Estimates for ideal, clean interfaces

When FeSi₂(201) with a PdHg(101) overlayer is calculated with ML-predicted r2SCAN+rVV10 (remark: this method failed a lab check: work of separation), the work of separation is 2.52 J/m^2.